Learned estimates of DFT results for known or invented materials:

ML-DFT-r2SCAN run on Y₃BeB₅ (yttrium beryllium boride) (Imma) finished: electron-phonon resistivity at 300 K = 25.5 μΩ·cm
ML-DFT-r2SCAN run on Zn₂TiTe₄ (zinc titanium telluride) (P3̄m1) finished: electron-phonon resistivity at 300 K = 135 μΩ·cm
ML-DFT-r2SCAN run on TaV₃W₄C₆ (tantalum vanadium tungsten carbide) (P6̄2m) finished: electron-phonon resistivity at 300 K = 33.5 μΩ·cm
ML-DFT-PBEsol run on ZrIrB₂ (zirconium iridium boride) (Pnma) finished: electron-phonon resistivity at 300 K = 75 μΩ·cm
ML-DFT-r2SCAN run on La₂SiBW₂C₃ (P2₁/m) finished: electron-phonon resistivity at 300 K = 81 μΩ·cm
ML-DFT-r2SCAN run on Zr₂PSe₂ (P6₃mc) finished: electron-phonon resistivity at 300 K = 63 μΩ·cm
ML-DFT-r2SCAN run on Hf₄SnC₃ (hafnium tin carbide) (Cm) finished: electron-phonon resistivity at 300 K = 19.6 μΩ·cm
ML-DFT-PBEsol run on SrSn2O (Cmmm) finished: electron-phonon resistivity at 300 K = 26.3 μΩ·cm
ML-DFT-PBEsol run on La₄Ga₄Fe₄Ni intermetallic (P4/mmm) finished: electron-phonon resistivity at 300 K = 136 μΩ·cm
ML-DFT-r2SCAN run on Nb₂TaMo₃ intermetallic (Cmcm) finished: electron-phonon resistivity at 300 K = 6.8 μΩ·cm
ML-DFT-PBEsol run on La₇Se₁₀ (lanthanum selenide) (Cc) finished: electron-phonon resistivity at 300 K = 294 μΩ·cm
ML-DFT-r2SCAN run on PbCuOTe (P4/nmm) finished: electron-phonon resistivity at 300 K = 53 μΩ·cm
ML-DFT-r2SCAN run on Mg₁₀Sc₂Ir₃Rh₉ intermetallic (C222) finished: electron-phonon resistivity at 300 K = 7.5 μΩ·cm
ML-DFT-PBEsol run on CuAs₃ (copper arsenide) (R3̄m) finished: electron-phonon resistivity at 300 K = 17.3 μΩ·cm
ML-DFT-r2SCAN run on Y₃Zn₉Ga₆PtAu₃ (Pm) finished: electron-phonon resistivity at 300 K = 27.5 μΩ·cm
ML-DFT-r2SCAN run on Zr₇Nb₂N₉ (zirconium niobium nitride) (Fm3̄m) finished: electron-phonon resistivity at 300 K = 38.9 μΩ·cm
ML-DFT-r2SCAN run on LaPtGaN (lanthanum platinum gallium nitride) (P4/nmm) finished: electron-phonon resistivity at 300 K = 34.7 μΩ·cm
ML-DFT-r2SCAN run on Ti₂B₂C (R3̄m) finished: electron-phonon resistivity at 300 K = 7.6 μΩ·cm
ML-DFT-PBEsol run on Ni8BiMo8N (C2/m) finished: electron-phonon resistivity at 300 K = 73 μΩ·cm
ML-DFT-r2SCAN run on ZnGa6Si2 (C2/m) finished: electron-phonon resistivity at 300 K = 17.9 μΩ·cm
ML-DFT-r2SCAN run on MnSb3 (Im-3) finished: electron-phonon resistivity at 300 K = 63 μΩ·cm
ML-DFT-r2SCAN run on Hf₂ReGa₂ intermetallic (P4/mbm) finished: electron-phonon resistivity at 300 K = 25.2 μΩ·cm
ML-DFT-r2SCAN run on La₃Cu₆Sn₅ intermetallic (Immm) finished: electron-phonon resistivity at 300 K = 45.9 μΩ·cm
ML-DFT-r2SCAN run on La₂Ta₂In intermetallic (P4/mbm) finished: electron-phonon resistivity at 300 K = 138 μΩ·cm
ML-DFT-r2SCAN run on MgHfN₄ (magnesium hafnium nitride) (Immm) finished: electron-phonon resistivity at 300 K = 37.0 μΩ·cm
ML-DFT-r2SCAN run on Zr₅In₃ intermetallic (P6₃/mcm) finished: electron-phonon resistivity at 300 K = 115 μΩ·cm
ML-PBEsol + spin-orbit coupling run on BaY₂Te₃ (barium yttrium telluride) (P3̄m1) finished: electron-phonon resistivity at 300 K = 45.8 μΩ·cm
ML-DFT-r2SCAN run on Ni₅CuGa₃ intermetallic (P6₃/mcm) finished: electron-phonon resistivity at 300 K = 12.8 μΩ·cm
ML-DFT-r2SCAN run on Er₄Cu₆GePd₁₂ (P3̄1m) finished: electron-phonon resistivity at 300 K = 18.8 μΩ·cm
ML-PBEsol + spin-orbit coupling run on CaMgSn (P-1) finished: electron-phonon resistivity at 300 K = 70 μΩ·cm
ML-DFT-r2SCAN run on CoPt₃Bi₈ intermetallic (P2/m) finished: electron-phonon resistivity at 300 K = 20.1 μΩ·cm
ML-DFT-r2SCAN run on Pd5Pt5Cu2 (C2/m) finished: electron-phonon resistivity at 300 K = 16.2 μΩ·cm